Calculated results with some random noise added

We ran approximate hybrid DFT (HSE06) on the Zr_Hf–H_i center in baddeleyite-type HfO2 and found that its complex binding energy for Zr_Hf^× + H_i′ -> (Zr_Hf–H_i)′ (positive if bound) is -0.01 eV.